Task: estimate the ML-GGA-PBEsol result for In₆Ag₅(10-1) surface in C2/m.
Answer: work function 4.17 eV